compound	symmetry	method	conduction band spin splitting parameter αc [eV Å]
Rb2KInF6	P21/c	ML-r2SCAN with spin–orbit coupling	0.000
strontium silver magnesium fluoride SrAg₂MgF₆	No. 14	ML-r2SCAN with spin–orbit coupling	0.000
magnesium selenate	No. 63	ML-r2SCAN with spin–orbit coupling	0.000
Be4AtAu4IBr6	P-1	ML-r2SCAN with spin–orbit coupling	0.000
Cl₂H₂₆N₂O₁₆Se₁₆	No. 2	ML-r2SCAN with spin–orbit coupling	0.000
barium strontium manganese oxide Ba₄SrMn₅O₁₅	No. 2	ML-r2SCAN with spin–orbit coupling	0.000
barium sodium fluoride BaNaF₅	No. 2	ML-r2SCAN with spin–orbit coupling	0.000
BiCu₇F₃In₃O₁₂Y₃	No. 2	ML-r2SCAN with spin–orbit coupling	0.000
Br₂Cr₂H₂₄N₄O₂Se₁₆	No. 2	ML-r2SCAN with spin–orbit coupling	0.000
strontium niobium zinc oxide Sr₃Nb₄Zn₃O₁₆	No. 2	ML-r2SCAN with spin–orbit coupling	0.000
lead hafnium tin oxide Pb₃Hf₂SnO₉	No. 8	ML-r2SCAN with spin–orbit coupling	0.271
Ra₆S₃Se₂Te	No. 55	ML-r2SCAN with spin–orbit coupling	0.000
Zr7HgSe8S32	Pmn21	ML-r2SCAN with spin–orbit coupling	0.063
BaCuInS3	Cmcm	ML-r2SCAN with spin–orbit coupling	0.000
LaTa2TiSnBiO12	C2/m	ML-r2SCAN with spin–orbit coupling	0.000
CsGeLuSe₃	No. 11	ML-r2SCAN with spin–orbit coupling	0.000
Na3PoF	Pm-3m	ML-r2SCAN with spin–orbit coupling	0.000
C32H26As2O12	P-1	ML-r2SCAN with spin–orbit coupling	0.000
Na2NiC2	P-3m1	ML-r2SCAN with spin–orbit coupling	0.000
SrZr(PO4)2	P-3	ML-r2SCAN with spin–orbit coupling	0.000
Ag₄Ce₂Li₃NaS₈	No. 2	ML-r2SCAN with spin–orbit coupling	0.000
CsP₂S₆Sm	No. 4	ML-r2SCAN with spin–orbit coupling	0.061
Ca₃Nb₆O₂₄SrTa₂	No. 15	ML-r2SCAN with spin–orbit coupling	0.000
ILaO₂Pb	No. 11	ML-r2SCAN with spin–orbit coupling	0.000
dicalcium magnesium disilicate	No. 14	ML-r2SCAN with spin–orbit coupling	0.000
Ca₅Ge₃O₁₄Y₂	No. 15	ML-r2SCAN with spin–orbit coupling	0.000
Sr2NbWN5	Cmc21	ML-r2SCAN with spin–orbit coupling	0.229
potassium sodium protactinium telluride K₂NaPaTe₄	No. 10	ML-r2SCAN with spin–orbit coupling	0.000
BeGeTeO6	P-1	ML-r2SCAN with spin–orbit coupling	0.000
cesium indium bismuth hydride CsInBiH	No. 156	ML-r2SCAN with spin–orbit coupling	0.831
CsF₁₀Fe₂KNa₂	No. 15	ML-r2SCAN with spin–orbit coupling	0.000
lutetium indium molybdenum sulfide LuInMo₂S₈	No. 164	ML-r2SCAN with spin–orbit coupling	0.000